Estimated by a model fitted to DFT

Within estimated r2SCAN+rVV10, cubic ScF3(110) on cubic SrTiO3(100) is found to have a work of separation of 0.77 J/m².
hexagonal MnSb(10-10) on monoclinic HfTe3(001) was studied in estimated r2SCAN+rVV10, where its work of separation equals 0.67 J/m².
Within estimated r2SCAN+rVV10, fcc Th(111) on cubic PtAl(111) is found to have a work of separation of 3.82 J/m².
Within estimated r2SCAN+rVV10, hexagonal AcCl3(10-10) on trigonal CaSb2O6(11-20) is found to have a work of separation of 0.78 J/m².
Pnma BaCO3(001) on P-3m1 Sm2O2S(0001) was studied in estimated r2SCAN+rVV10, where its work of separation equals 0.36 J/m².
Within estimated r2SCAN+rVV10, R-3m Bi2Te3(0001) on Fm-3m HgF2(111) is found to have a work of separation of 0.44 J/m².
Within estimated r2SCAN+rVV10, cubic LaMg2(100) on tetragonal SrS2(112) (remark: this method failed a lab check: work of separation) is found to have a work of separation of 2.12 J/m².
Within estimated r2SCAN+rVV10, cubic BaZrO3(100) on cubic CdS(100) is found to have a work of separation of 1.11 J/m².
Within estimated r2SCAN+rVV10, Pm-3m ErMg(100) on Pca21 HfO2(100) (remark: this method failed a lab check: work of separation) is found to have a work of separation of 2.15 J/m².
WC-type ZrTe(10-11) on X1-La2SiO5(100) was studied in estimated r2SCAN+rVV10 (remark: this method failed a lab check: work of separation), where its work of separation equals 1.23 J/m².
hexagonal MoN(10-11) on orthorhombic Ta3S2(010) was studied in estimated r2SCAN+rVV10, where its work of separation equals 1.61 J/m².
tetragonal Rb2HgO2(101) on monoclinic ZrO2(110) was studied in estimated r2SCAN+rVV10, where its work of separation equals 1.14 J/m².
I4/mmm TiAl3(101) on Fm-3m Ag(100) was studied in estimated r2SCAN+rVV10, where its work of separation equals 2.4 J/m².
Within estimated r2SCAN+rVV10, α-BaCu2S2(001) on chalcopyrite AgGaTe2(110) is found to have a work of separation of 0.8 J/m².
rhombohedral As(0001) on hexagonal WC(10-11) was studied in estimated r2SCAN+rVV10, where its work of separation equals 2.18 J/m².
L12 ThRh3(110) on rock-salt KH(110) was studied in estimated r2SCAN+rVV10 (remark: this method failed a lab check: work of separation), where its work of separation equals 1.66 J/m².
Within estimated r2SCAN+rVV10, P63/mmc WB2(0001) on I41/amd Sn(100) is found to have a work of separation of 3.16 J/m².
Within estimated r2SCAN+rVV10, cubic SrZrO3(110) on SiO2(100) [P4_12_12] is found to have a work of separation of 2.73 J/m².
Zn(0001) on WO2(111) (tugarinovite structure) was studied in estimated r2SCAN+rVV10 (remark: this method has passed no lab check, and failed one on pairs that react), where its work of separation equals 0.88 J/m².
Within estimated r2SCAN+rVV10, R-3 Ba2BiSbO6(10-14) on Fddd InOF(101) is found to have a work of separation of 1.58 J/m².
P4/mmm FeNi(001) on Fm-3m TiN(100) was studied in estimated r2SCAN+rVV10, where its work of separation equals 2.98 J/m².
Within estimated r2SCAN+rVV10, skutterudite CoSb3(110) on cubic HfPdSn(110) is found to have a work of separation of 2.63 J/m².
tetragonal SrS2(112) on zinc-blende BeTe(100) was studied in estimated r2SCAN+rVV10, where its work of separation equals 1.08 J/m².
Within estimated r2SCAN+rVV10, hexagonal Nb3S4(10-10) on ε-GaSe(0001) (remark: this method failed a lab check: work of separation) is found to have a work of separation of 0.76 J/m².
Within estimated r2SCAN+rVV10, cubic Mo3Ga(110) on tetragonal SnO2(110) (remark: this method failed a lab check: work of separation) is found to have a work of separation of 2.65 J/m².
tetragonal Ta4N5(001) on tetragonal Ti5Si4(101) was studied in estimated r2SCAN+rVV10, where its work of separation equals 2.65 J/m².
Within estimated r2SCAN+rVV10, δ-Ni2Si(101) on fcc Rh(110) is found to have a work of separation of 4.54 J/m².
P63/mcm Hf5Ge3(10-10) on Im-3m Nb(110) was studied in estimated r2SCAN+rVV10, where its work of separation equals 4.47 J/m².
Within estimated r2SCAN+rVV10, F-43m ZnSe(111)A on Fm-3m ThO2(111) is found to have a work of separation of 0.67 J/m².
I41/amd YSi2(103) on Pmmn Ag3Sn(001) was studied in estimated r2SCAN+rVV10, where its work of separation equals 1.33 J/m².
tetragonal HfSiS(001) on orthorhombic GeAsSe(001) was studied in estimated r2SCAN+rVV10 (remark: this method failed a lab check: work of separation), where its work of separation equals 0.45 J/m².
rhombohedral KTbS2(10-14) on cubic BaSnO3(110) was studied in estimated r2SCAN+rVV10, where its work of separation equals 0.88 J/m².